{"compound": "Cu4Si3O10", "space_group": "I41/amd, tetragonal", "method": "ML-HSE06", "high-frequency dielectric constant": 3.07}
{"compound": "NpSc2In3Se6", "space_group": "R-3m", "method": "ML-HSE06, on the structure from r²SCAN+rVV10", "high-frequency dielectric constant (HSE06)": 9.7}
{"compound": "NaAsSe2", "space_group": "Cc, monoclinic", "method": "ML-r²SCAN", "ion-clamped dielectric constant (r²SCAN)": 6.74}
{"compound": "Sn5TeS4", "space_group": "Cc, monoclinic", "method": "ML-r²SCAN", "high-frequency dielectric constant": 14.3}
{"compound": "Li2AcPuO6", "space_group": "R-3", "method": "ML-HSE06", "high-frequency dielectric constant": 4.24}
{"compound": "Ca3Ge2O7", "space_group": "Imm2, orthorhombic", "method": "ML-r²SCAN", "high-frequency dielectric constant": 3.55}
{"compound": "C6H6IKO4S", "space_group": "P21/c", "method": "ML-r²SCAN", "ion-clamped dielectric constant (r²SCAN)": 2.77}
{"compound": "ZnMnTeSe", "space_group": "R3m, rhombohedral", "method": "ML-r²SCAN+rVV10 and HSE06", "high-frequency dielectric constant": 6.29}
{"compound": "GaScWO6", "space_group": "P-31c, trigonal", "method": "ML-r²SCAN", "high-frequency dielectric constant": 5.14}
{"compound": "SmPO4 (samarium phosphate)", "space_group": "I41/amd, tetragonal", "method": "ML-r²SCAN", "high-frequency dielectric constant": 3.11}
{"compound": "BaHgS2", "space_group": "Pnma", "method": "ML-r²SCAN and r²SCAN+rVV10", "high-frequency dielectric constant": 5.57}
{"compound": "Pb2As2O7 (lead pyroarsenate)", "space_group": "C2, monoclinic", "method": "ML-r²SCAN+U and HSE06", "high-frequency dielectric constant": 3.86}
{"compound": "GeF3", "space_group": "R-3", "method": "ML-HSE06", "high-frequency dielectric constant": 2.41}
{"compound": "CsK6LiTa8O24", "space_group": "P-1, triclinic", "method": "ML-r²SCAN", "ion-clamped dielectric constant (r²SCAN)": 3.50}
{"compound": "GeSe15O32", "space_group": "Cm, monoclinic", "method": "ML-r²SCAN", "ion-clamped dielectric constant (r²SCAN)": 3.94}
{"compound": "Mg11Mn8Fe2Ge8VO40", "space_group": "R-3m", "method": "ML-HSE06", "high-frequency dielectric constant": 3.74}
{"compound": "BaCa2WN4", "space_group": "Pbca", "method": "ML-r²SCAN", "high-frequency dielectric constant": 5.05}
{"compound": "Ca3CrO6", "space_group": "P3, trigonal", "method": "ML-r²SCAN", "high-frequency dielectric constant": 4.45}
{"compound": "Cr2SeS2", "space_group": "Immm", "method": "ML-r²SCAN", "ion-clamped dielectric constant (r²SCAN)": 12.1}
{"compound": "Sr8HfTi7O24", "space_group": "I4mm, tetragonal", "method": "ML-r²SCANh", "high-frequency dielectric constant": 4.94}
{"compound": "Gd11In5O24", "space_group": "C2", "method": "ML-r²SCAN and HSE06", "high-frequency dielectric constant": 3.85}
{"compound": "Cs3TaO4", "space_group": "P63mc, hexagonal", "method": "ML-PBE0", "high-frequency dielectric constant": 2.60}
{"compound": "Ag2HgGeTeS3", "space_group": "Cm, monoclinic", "method": "ML-r²SCAN and r²SCAN+rVV10", "high-frequency dielectric constant": 9.1}
{"compound": "Ga3Ge6N11", "space_group": "P4bm, tetragonal", "method": "ML-HSE06", "high-frequency dielectric constant": 4.69}
{"compound": "Ba6Cu11F34", "space_group": "P-1", "method": "ML-HSE06", "high-frequency dielectric constant": 2.44}
{"compound": "Rb2Na2CeO4", "space_group": "C2/m", "method": "ML-HSE06", "high-frequency dielectric constant": 3.13}
{"compound": "RaPbNi4V4O16", "space_group": "I-4c2", "method": "ML-HSE06, on the structure from r²SCAN+U", "high-frequency dielectric constant (HSE06)": 4.43}
{"compound": "Ni3(AsSe4)2", "space_group": "Cmce, orthorhombic", "method": "ML-HSE06", "high-frequency dielectric constant": 10.1}
{"compound": "Rb3PrTe3", "space_group": "C2/m, monoclinic", "method": "ML-r²SCAN and r²SCAN+rVV10", "high-frequency dielectric constant": 4.14}
{"compound": "BaSrTeSe", "space_group": "R3m, rhombohedral", "method": "ML-HSE06", "high-frequency dielectric constant": 5.04}
{"compound": "Pb2UO2(AsO4)2", "space_group": "P-1, triclinic", "method": "ML-r²SCAN", "ion-clamped dielectric constant (r²SCAN)": 3.89}
{"compound": "BeAl4Te7", "space_group": "C2/m, monoclinic", "method": "ML-r²SCAN", "ion-clamped dielectric constant (r²SCAN)": 6.63}